At the ML-r²SCAN+U level, the (20-1) face of Cu3Se4O10Br2 [C2/m, no. 12] shows an estimated gap at face of 0.9 eV.
According to ML-r2SCAN, the (001) face of Ti2B2O7 [Pmmn, no. 59] has an estimated gap at face of 2.6 eV.